# Neural-network predictions for real and hypothetical materials (not simulated directly)

We ran ML-r2SCAN+rVV10 on a bilayer of Ge<sub>2</sub>Ga<sub>2</sub>O<sub>5</sub>(OH)<sub>4</sub> (remark: this method failed a lab check) and found that its separation energy per unit area is 0.42 J m-2.